Estimated by a model fitted to DFT

formula, theory, remark, work of separation [J/m²]
D8m V5Si3(100)/tetragonal FeF2(001), ML-predicted r2SCAN+rVV10, this method failed a lab check: work of separation, 2.75
NiAl(110)–ruthenium diboride-structured OsB2(110) interface, ML-predicted r2SCAN+rVV10, "this method has passed no lab check, and failed one on pairs that react", 3.46